Surrogate-model predictions

Crystal, Case, Method, Association energy for Al_Hf(-1) + Se_O(+4) → Al_Hf–Se_O(+3) [eV]
monoclinic HfO2, Al on the Hf sublattice with the Se_O substitutional defect as its nearest neighbour, ML-estimated HSE06, 3.54